Estimated by a model fitted to DFT

compound; symmetry; system; method; remark; result
wurtzite GaN; P63mc; P on N's site next to interstitial Co; ML-estimated DFT-HSE06; shallow levels aren't counted; charge-state transition level (+3/+2) referenced to the VBM 0.33 eV
monoclinic hafnium(IV) oxide; P2_1/c; complex formed by Fe on the Hf site and a Hf vacancy defect; ML-predicted DFT-HSE06; shallow levels aren't counted; charge-state transition level (-4/-5) referenced to the VBM 2.45 eV
quartz (silicon(IV) oxide); P3_221; complex formed by K on the Si site and P on the O site; ML-DFT-HSE06; shallow levels aren't counted; charge-state transition level (-3/-4) referenced to the VBM 6.42 eV
wurtzite ZnO; P63mc; Be on Zn's site next to O on Zn's site; ML-estimated DFT-HSE06; shallow levels aren't counted; charge-state transition level (-1/-2) referenced to the VBM 2.49 eV